{"formula": "rhombohedral Ba2NiO6Se", "sg": "R-3m", "case": "(01-15)-oriented surface", "xc": "ML-r²SCAN+U", "ionization potential (IP) [eV]": 5.0}
{"formula": "non-crystalline Hf0.57Al0.36Ta0.07O1.86", "xc": "ML-r²SCAN+rVV10", "remark": "a learned potential made the glass", "mass density (ρ) [g/cm3]": 7.6}
{"formula": "orthorhombic Ag2Al9Cu11Ru6Yb2", "sg": "Amm2", "xc": "ML-r²SCAN", "bare plasma frequency ω_pl [eV]": 2.8}
{"formula": "orthorhombic Ba5OP2S", "sg": "Cmc2_1", "xc": "ML-r²SCAN+rVV10", "m_h [mₑ]": 0.7}
{"formula": "crystalline Nb3MoN4 gate on ZrO2, interfacial oxygen 2 nm⁻²", "xc": "ML-r²SCAN", "remark": "a learned potential made the glass", "rigid work of separation [J m⁻²]": 3.8}
{"formula": "Mg2Zn3SeS4", "sg": "I-4m2", "case": "Se on S's site", "xc": "ML-r²SCAN with HSE06 band edges", "remark": "further charges may be stable", "(0/+1) thermodynamic transition level above the valence band edge [eV]": 0.1}
{"formula": "tetragonal As2Cd2CeLaO2", "sg": "P4mm", "case": "at T = 300 K", "xc": "ML-r²SCAN", "κ_lat without phonon-isotope scattering [W/mK]": 3.0}
{"formula": "Al0.1875Ga0.8125As0.75P0.25/InxAl1−xP (x = 0.875) heterojunction (substrate: GaAs(001))", "xc": "ML-HSE06 + SOC", "remark": "this method failed a lab check", "CBM of In0.875Al0.125P relative to Al0.1875Ga0.8125As0.75P0.25 [eV]": -0.2}
{"formula": "non-crystalline Al0.42Si0.27B0.16Sr0.15O1.56", "xc": "ML-r²SCAN with HSE06's shift", "remark": "a learned potential made the glass; this method failed a lab check", "predicted E_g (Tauc) [eV]": 6.3}
{"formula": "orthorhombic barium copper germanide BaCu5Ge3", "sg": "Cmcm", "case": "(001)-oriented surface", "xc": "ML-r²SCAN", "E_vac − E_F [eV]": 2.5}
{"formula": "tetragonal strontium silver silicide SrAg2Si2", "sg": "I4/mmm", "xc": "ML-r²SCAN", "elastic shear modulus [GPa]": 46}
{"formula": "Hf3SnO8", "sg": "Cmmm", "case": "(100) surface", "xc": "ML-r²SCAN", "ionization potential (IP) [eV]": 7.4}